Estimates, from a fitted model

Columns: ML-estimated Debye temperature [K]; ML-estimated incompressibility [GPa]
BaBi | 140 29.9
NbS₁.₈₄Te₀.₁₆ | 280 56
AlGeTe3 | 190 34.0
PrB2Rh2N | 380 207
LuSc2 | 250 54
InCo | 300 121
Ti₁.₇Ni₂Sn₁.₃ | 350 143
Ir₃Bi₁₄ | 120 50
Bi₂Ir₀.₃₅Rh₃.₁₅S₂ | 200 108
Y₃ScSn₂Bi₃Ru₃ | 240 93
Sc₂B | 490 90
Nb0.94V0.06 | 270 172
Mg₀.₉₇Zn₀.₀₃SnN₂ | 500 131
GdNb₅O₁₄ | 440 184
BaNi4 | 270 93
Nb5Ge3C | 440 196
LuSi₃ | 410 100
B2N | 1200 148
NaGa3Bi4S11 | 210 34.5
CaGe₂Ru₂ | 310 107
GeCuP2 | 370 93
Mg2.99Y0.01Sb0.7Bi1.3 | 190 40.4
Er3.37RhMg1.63 | 200 61
YbTlPd₄ | 210 133